# Neural-network predictions for possibly hypothetical materials

Calculations on YSc(NO4)2 [I-4m2] with ML-r2SCAN yield a mean sound speed of 4.1 km/s. Calculations on SnCaGe2S6 [C2/c, No. 15] with ML-r2SCAN+rVV10 shifted to the HSE06 gap yield an efficiency of an ideal solar cell 0.5 μm thick by direct absorption of 16 %. With ML-r2SCAN with HSE06 band edges, we obtain for a S atom occupying a F lattice site in Al2SnB2O6F2 [I41/amd, No. 141] (remark: further charges may be stable) a transition level below conduction band (+1/0) of 4.2 eV. Calculations on ordered Ba0.2Ca0.8Te [P63/m, No. 176] with ML-r2SCAN and r2SCAN+rVV10 yield a highest polar longitudinal frequency of 219 cm-1. With ML-r2SCAN+rVV10, we obtain for AgNd5Te4 [Immm, No. 71] a resistivity times mean free path along best axis of 25 ×10⁻¹⁶ Ω m². With ML-r2SCAN+U, we obtain for WNiZn2O6 [P21/c, No. 14] a Young's modulus of 206 GPa. With ML-r2SCAN, we obtain for ZnAuMgZr [F-43m, No. 216] a mean sound speed of 2.4 km/s. Calculations on InIr3La6 [P63mc, No. 186] with ML-r2SCAN yield a spin polarisation at Fermi level of 1 %.